Calculated results with some random noise added

corundum (Al2O3), complex of N at a site normally held by O and a single Hf atom replacing Al at nearest-neighbour separation by approximate HSE06 → transition level above valence band (+1/0) 1.99 eV
polar orthorhombic HfO2, O vacancy by approximate HSE06 → location of ε(+2/+1) above the valence band edge 3.31 eV
beta-Si3N4, 1NN complex of C at a site normally held by N with a single P atom replacing Si by approximate HSE06 → transition level above valence band (0/-2) 5.27 eV
rutile SnO2, C on O's site by approximate HSE06 → transition level above valence band (+2/-1) 2.46 eV